Compound & Theory & Remark & Tensile modulus [GPa] \\
\hline
Ta–Ge–Se glass (30 at.% Ta, 15 at.% Ge and 55 at.% Se) & ML-r2SCAN+rVV10 & a learned potential made the glass & 45.1 \\
SnWLaO$_x$ glass (Sn:W:La = 57:22:21) & ML-r2SCAN+rVV10 & a learned potential made the glass & 91 \\
amorphous Sb39Se50S11 & ML-r2SCAN+rVV10 & a learned potential made the glass & 19.5 \\
YZrLaTeO$_x$ glass (Y:Zr:La:Te = 53:18:19:10) & ML-r2SCAN+rVV10 & a learned potential made the glass & 100 \\
amorphous Ge87Zn13 oxide & ML-r2SCAN+rVV10 & a learned potential made the glass & 47.3 \\
glassy Co–Ga–Mo–B (62 at.% Co, 17 at.% Ga, 7 at.% Mo and 14 at.% B) & ML-r²SCAN & a learned potential made the glass; the modulus is about 15% above a fully relaxed glass's & 153 \\
amorphous B56Ti21Ta18Si5 oxide & ML-r2SCAN+rVV10 & a learned potential made the glass & 59 \\
Ag–Se glass (3 at.% Ag and 97 at.% Se) & ML-r2SCAN+rVV10 & a learned potential made the glass & 13.3 \\
B–Te–Se glass (40 at.% B, 15 at.% Te and 45 at.% Se) & ML-r2SCAN+rVV10 & a learned potential made the glass & 28.7 \\
ZrAlHfNbO$_x$ glass (Zr:Al:Hf:Nb = 47:29:17:7) & ML-r2SCAN+rVV10 & a learned potential made the glass & 141 \\
Ge–Te–Se glass (3 at.% Ge, 68 at.% Te and 29 at.% Se) & ML-r2SCAN+rVV10 & a learned potential made the glass & 17.7 \\
Nb-Y-O-N glass (cation ratio Nb:Y = 70:30, N/(N+O) = 0.2) & ML-r2SCAN+rVV10 & a learned potential made the glass & 108 \\
amorphous Al38Nb34Si28 oxide & ML-r2SCAN+rVV10 & a learned potential made the glass & 81 \\
amorphous In45Sn39Si16 oxide & ML-r2SCAN+rVV10 & a learned potential made the glass & 107 \\
glassy Nb–Co–Au (49 at.% Nb, 35 at.% Co and 16 at.% Au) & ML-r²SCAN & a learned potential made the glass; the modulus is about 15% above a fully relaxed glass's & 119 \\
amorphous Sn60Al34Zn6 oxide & ML-r2SCAN+rVV10 & a learned potential made the glass & 142 \\
glassy W–P (68 at.% W and 32 at.% P) & ML-r²SCAN & a learned potential made the glass; the modulus is about 15% above a fully relaxed glass's & 220 \\
glassy Fe–W–Ta–B (38 at.% Fe, 28 at.% W, 11 at.% Ta and 23 at.% B) & ML-r²SCAN & a learned potential made the glass; the modulus is about 15% above a fully relaxed glass's & 213 \\
amorphous Si75Ba16Zr9 oxynitride with 30% N & ML-r2SCAN+rVV10 & a learned potential made the glass & 91 \\
B-Al-O-N glass (cation ratio B:Al = 86:14, N/(N+O) = 0.23) & ML-r2SCAN+rVV10 & a learned potential made the glass & 62 \\
glassy Co–Fe–Ca–B (29 at.% Co, 28 at.% Fe, 26 at.% Ca and 17 at.% B) & ML-r²SCAN & a learned potential made the glass; the modulus is about 15% above a fully relaxed glass's & 66 \\
AlCaSiZrO$_x$ glass (Al:Ca:Si:Zr = 46:22:21:11) & ML-r2SCAN+rVV10 & a learned potential made the glass & 98 \\
Si-Al-Mg-La-O-N glass (cation ratio Si:Al:Mg:La = 45:20:19:16, N/(N+O) = 0.4) & ML-r2SCAN+rVV10 & a learned potential made the glass & 129 \\
yttrium lanthanum oxide glass (Y$_{0.84}$La$_{0.16}$O$_{1.5}$) & ML-r2SCAN+rVV10 & a learned potential made the glass & 103 \\